Machine-learning estimates, not calculations

crystal & functional & remark & work of separation [J/m²] \\
\hline
W2C(101) grown on Na(111) & ML-predicted r2SCAN+rVV10 & - & 1.59 \\
ThSe(100) grown on Pb2ZrTiO6(110) [perovskite (100)] & ML-predicted r2SCAN+rVV10 & this method failed a lab check: work of separation & 2.32 \\
ScPd3(110) grown on NdZn(100) & ML-predicted r2SCAN+rVV10 & - & 3.38 \\
Cd(0001) on VN(001) (rock salt structure) & ML-predicted r2SCAN+rVV10 & this method has passed no lab check, and failed one on pairs that react & 0.91 \\
cubic ZnS(111)A grown on BaF2(111) & ML-predicted r2SCAN+rVV10 & - & 0.54 \\
Ta2AlC(0001) grown on MgPd(111) & ML-predicted r2SCAN+rVV10 & - & 3.83 \\
Ni3Si(110) grown on Cu2O(110) & ML-predicted r2SCAN+rVV10 & this method failed a lab check: work of separation & 3.07 \\
CaMoO4(001) grown on Ca2Ta2O7(100) & ML-predicted r2SCAN+rVV10 & - & 1.05 \\
ScPt3(100) grown on NdTe(100) & ML-predicted r2SCAN+rVV10 & - & 2.6 \\
Pd7Se2(001) grown on PdAs2(100) & ML-predicted r2SCAN+rVV10 & - & 2.03 \\
Ta3B2(111) grown on Nb2B3(010) & ML-predicted r2SCAN+rVV10 & - & 4.65 \\
ScPt3(100) grown on SrPd5(0001) & ML-predicted r2SCAN+rVV10 & - & 4.03 \\
TlInTe2(110) grown on AgInS2(110) & ML-predicted r2SCAN+rVV10 & - & 0.86 \\
TlCl(110) grown on Gd2O3(110) & ML-predicted r2SCAN+rVV10 & - & 1.01 \\
LiC(112) grown on hexagonal MoTe2(0001) & ML-predicted r2SCAN+rVV10 & - & 0.33 \\
TiW(100) [bcc (100)] grown on Li2AgSb(110) & ML-predicted r2SCAN+rVV10 & this method failed a lab check: work of separation & 2.05 \\
Ta5N6(10-10) grown on Zr3GeO8(001) & ML-predicted r2SCAN+rVV10 & this method failed a lab check: work of separation & 2.78 \\
Pd(001)/LaPO4(001) stack & ML-predicted r2SCAN+rVV10 & this method failed a lab check: a work of adhesion's change between two substrates & 0.94 \\
Fm-3m Ir(110) on Pnma CaTiO3(001) & ML-predicted r2SCAN+rVV10 & this method failed a lab check: work of separation & 1.87 \\
R-3m Y2C(0001) on Fd-3m C(110) & ML-predicted r2SCAN+rVV10 & this method failed a lab check: work of separation & 4.08 \\
Pm-3m MgPd(110) on F-43m BeTe(110) & ML-predicted r2SCAN+rVV10 & this method failed a lab check: work of separation & 1.09 \\
V3Sn(111) grown on Cu(111) & ML-predicted r2SCAN+rVV10 & - & 3.3 \\
cubic C(100) grown on SiO2(110) [I-42d] & ML-predicted r2SCAN+rVV10 & - & 3.22 \\
LuPd(110) grown on Sb2S3(100) & ML-predicted r2SCAN+rVV10 & this method failed a lab check: work of separation & 1.87 \\
cubic CdS(110) grown on LaOCl(001) & ML-predicted r2SCAN+rVV10 & - & 0.42 \\
Li(100) grown on Ir3Si(110) & ML-predicted r2SCAN+rVV10 & - & 3.55 \\
Mo(111) grown on CaGeN2(001) & ML-predicted r2SCAN+rVV10 & this method failed a lab check: work of separation & 3.19 \\
BeTe(110) grown on Cu3TaSe4(110) & ML-predicted r2SCAN+rVV10 & - & 0.64 \\
Immm LiC(101) on P21/c NdCuS2(001) & ML-predicted r2SCAN+rVV10 & - & 0.49 \\
Nb4O5(201) grown on ScPO4(100) & ML-predicted r2SCAN+rVV10 & this method failed a lab check: work of separation & 1.52 \\
PtCoO2(0001) grown on Mo3Si(111) & ML-predicted r2SCAN+rVV10 & - & 5.91 \\
LaCuOSe(101) grown on BaBr2(001) & ML-predicted r2SCAN+rVV10 & - & 0.57 \\